| formula | functional | remark | formation energy [eV/atom] |
|---|---|---|---|
| glassy 51.6Al2O3·41.3SnO2·7.1P2O5 | ML-r²SCAN+rVV10 | a learned potential made the glass | -2.69 |